NiGa(BO3)2 (P-1) was studied in ML-r²SCAN+U (remark: without LO-TO splitting), where its highest Γ-point phonon frequency equals 1288 cm-1. Within ML-r²SCAN, Y2BePdO6 (C2/c) (remark: without LO-TO splitting) is found to have a highest Γ-point phonon frequency of 777 cm-1.